The following values are all machine-learning estimates of the named functional's results, rather than calculations or measurements. Some random noise has been added.

The interstitial binding energy (relative to the existing neutral cluster and a distant neutral interstitial, positive if bound) that ML-HSE06 assigns to an extra Ta atom between lattice sites attached to a dopant-vacancy complex of composition SbV in germanium is 2.7 eV.
We report the ML-HSE06 binding energy (cost of moving the two defects far apart, all species neutral) for a defect pair in Ge (Fd-3m) with a substitutional Cr atom next to a single Cu interstitial as 2.3 eV.
What does ML-HSE06 give for the pairwise binding energy of the Cr interstitial with a single Al atom replacing Ca as its nearest neighbour in fluorite CaF2 (remark: all defects neutral)? 1.70 eV.
Turning to Si on the O sublattice and the Ti interstitial in adjacent positions in the monoclinic HfO2 lattice (remark: all defects neutral), the ML-HSE06 pairwise binding energy amounts to 2.35 eV.
Method: ML-r2SCAN; property: dopant segregation energy (best interface site relative to the semiconductor interior, negative if the interface is preferred); structure: one B atom in an interstitial position at an interface site in the BaGe6/Si(110) stack (remark: an idealized interface); value: -1.6 eV.
Method: ML-HSE06; property: association energy (energy released on pairing, with all species neutral); structure: a single N interstitial directly beside Hf at a site normally held by Si in SiGe (F-43m); value: 2.1 eV.
Note on the O_i defect adjacent to La at a site normally held by Si in silicon: complex binding energy (sum of the two neutral formation energies minus that of the neutral pair) with ML-HSE06 is about 1.29 eV.
For a system consisting of the amorphous Al0.9Mg0.1O1.45/SiGe(001) heterointerface hosting substitutional P (remark: an idealized interface; a learned potential made the glass), the ML-r2SCAN dopant segregation energy (positive if the dopant prefers the semiconductor interior to every interface site) is -0.8 eV.
Within ML-HSE06, the binding energy (cost of moving the two defects far apart, all species neutral) for S substituting for O next to the Co interstitial in ZnO (P63mc) comes to about 0.3 eV.
The ML-r2SCAN+rVV10 value of the relaxed separation work (lower of the values for leaving the impurity on the film or on the substrate) for an interface holding 1/2 ML of N between Cu(111) and ilmenite-type ZnTiO3(0001) (remark: this method failed a lab check: a work of adhesion's change between two substrates) is 0.2 J/m2.
Our ML-HSE06 estimate of the neutral binding energy (referenced to the two isolated neutral defects, positive if pairing is favoured) for a complex of the Au_Si substitutional defect and Pt at an interstitial site at nearest-neighbour separation in SiGe, ordered as zinc blende (the real alloy is random) is about 1.18 eV.
ML-r2SCAN | the LaZn/Si(001) heterointerface hosting one B atom in an interstitial position (remark: an idealized interface) | interfacial segregation energy (energy at the preferred interface site, taking the semiconductor interior as zero) | about -3.7 eV
For the segregation energy (negative when the best interface site is more stable than a site inside the semiconductor) of interstitial Mo at the Si(111) face beneath a layer of Lu (remark: an idealized interface), ML-r2SCAN yields about -3.7 eV.
Evaluating the segregation energy (negative when the best interface site is more stable than a site inside the semiconductor) for an interface between ErSb and SiGe(110) containing N at a site normally held by Si (remark: an idealized interface) with ML-r2SCAN gives -2.8 eV.
The segregation energy (dopant energy at the best interface site minus that inside the semiconductor) for VN on Si(001) with a single Hf interstitial at the interface (remark: an idealized interface), according to ML-r2SCAN, is -2.83 eV.
[ML-r2SCAN+rVV10] The relaxed separation work for a layer of Ag(001) on a substrate of ζ-Fe2N-type V2C(110) with 11.0 atoms of C per square nanometre sandwiched between them (remark: this method has passed no lab check, and failed one on pairs that react) is about 1.3 J/m2.
We report the ML-r2SCAN film-substrate work of separation (including relaxation, with the impurity remaining on the surface where it is more stable) for the Ru(0001)/MoN(10-10) (δ-MoN structure) boundary decorated with 4.1 N atoms per square nanometre (remark: not checked against measurements) as 1.2 J/m2.
For TaC on Ge(001) with a substitutional Bi atom at the interface (remark: an idealized interface), the segregation energy at the ML-r2SCAN level of theory is about -1.0 eV.
